Wherever a method is named below, the value is a machine-learned estimate of what it would give, not a calculation or measurement. Some random noise has been added.

With ML-predicted HSE, the binding energy E_b for neutral pair from neutral constituents (positive if bound) for the (Cd_Si + B_Si) complex in Si-I is about 0.4 eV.
ML-predicted HSE puts the interstitial trapping energy (energy before capture minus energy after, neutral charge states throughout) for the defect in α-germanium made by adding interstitial carbon to the N3V complex at 3.5 eV.
The E_b for neutral defects (energy released on pairing) that ML-predicted HSE assigns to the W_i–Zr_i pair in diamond cubic silicon is 1.05 eV.
The predicted overall binding energy for a vacant site bordered by three Se and one Al in substitutional positions in diamond-cubic Ge (Fd-3m, #227) (remark: all defects neutral), using ML-predicted HSE, is 6.9 eV.
Q: What is the ML-predicted HSE Eb (energy released on pairing) for neutral pair from neutral constituents for Cd on Si's site next to Se on Ge's site in zinc-blende SiGe (F-43m, an ordered alloy)? A: about 2.45 eV.
For an interstitial nickel atom added to the vacancy-dopant cluster PV in diamond-cubic Ge (Fd3̄m), the sequential binding energy (energy with which the preformed neutral cluster holds one further neutral interstitial) at the ML-predicted HSE level of theory is 3.62 eV.
For selenium substituting for silicon neighboring interstitial scandium in zinc-blende SiGe (F-43m, #216, chemically ordered alloy), the ML-predicted HSE binding energy (positive if they attract) (between neutral defects) is 1.11 eV.
We consider Sb on Si's site next to interstitial Li in zinc-blende SiGe (F-43m, an ordered alloy), for which the ML-predicted HSE binding energy for neutral pair from neutral constituents (positive = bound) is 0.7 eV.
The ML-predicted HSE result for the binding energy of the complex for neutral pair from neutral constituents (isolated defects minus complex) of the C_i-Ti_i complex in diamond-cubic germanium is 2.3 eV.
What does ML-predicted HSE give for the binding energy (positive if they attract) (between neutral defects) of the Pd interstitial paired with a Ge vacancy in α-Ge? 3.00 eV.
The ML-predicted HSE data give the stepwise interstitial binding energy for a vacancy decorated with one Sb on adjacent substitutional sites in Si-I after capturing the manganese interstitial (remark: all defects neutral) as about 3.1 eV.
System: a defect pair of the chromium interstitial and a sodium dopant on a germanium site in zinc-blende SiGe (ordered mixed crystal); functional: ML-predicted HSE; E_bind (neutral defects, positive if bound): 2.35 eV.
Q: What is the ML-predicted HSE incremental binding energy (separate cluster and interstitial minus the combined complex, all neutral) for an interstitial zirconium atom added to a monovacancy with four S substituted in its first shell in Si? A: about 1.74 eV.
The ML-predicted HSE E_bind (energy cost of separating the pair) for neutral pair from neutral constituents for a complex of Ru at an interstitial site and Mo at an interstitial site (Ru(i)–Mo(i)) in Si-I is 1.28 eV.
The binding energy (positive if they attract) (between neutral defects) for a Ba_Ge-Fe_Ge pair in diamond-cubic germanium, according to ML-predicted HSE, is 1.3 eV.
